Estimated by a model fitted to DFT

Formula, Theory, Remark, W_sep [J m-2]
Pnma SrNbO3(010) on Fm-3m BaO(100), surrogate r²SCAN+rVV10, this method failed a lab check: work of separation, 2.8
interface between Au (111) and B-terminated aluminium diboride-type MgB₂ (0001), surrogate r²SCAN+rVV10, "this method has passed no lab check, and failed one on pairs that react", 2.9
Co₂MnGe (110) (Fm3̄m) covered by V₃Sb (110) (Pm3̄n), surrogate r²SCAN+rVV10, -, 5.1
HfS₂ (0001) (P3̄m1) covered by BiI₃ (0001) (R3̄), surrogate r²SCAN+rVV10, -, 0.2
BaAgP (101̄0) (P6₃/mmc) covered by Cr₂AlC (0001) (P6₃/mmc), surrogate r²SCAN+rVV10, this method failed a lab check: work of separation, 1.5
NaCl (110) (Fm3̄m) covered by GaF₃ (101̄4) (R3̄c), surrogate r²SCAN+rVV10, -, 0.8
Co₂Si (001) (Pnma) covered by Hf₂Te (100) (C2/m), surrogate r²SCAN+rVV10, -, 2.9
Ccce AuSn4(010) on P-3m1 Ag2F(10-10), surrogate r²SCAN+rVV10, -, 1.1
La₂O₂Te (101) (I4/mmm) covered by Fe₃Al₂Si₃ (001) (P1̄), surrogate r²SCAN+rVV10, -, 1.4
Fm-3m Pt(100) on Pnma Ni2Ge(001), surrogate r²SCAN+rVV10, -, 4.1
Re(0001) on MgTiO3(10−14) (ilmenite structure), surrogate r²SCAN+rVV10, this method failed a lab check: a work of adhesion's change between two substrates, 1.4
Sr₃Ti₂O₇ (001) (I4/mmm) covered by TaS₂ (0001) (P6₃/mmc), surrogate r²SCAN+rVV10, this method failed a lab check: work of separation, 0.6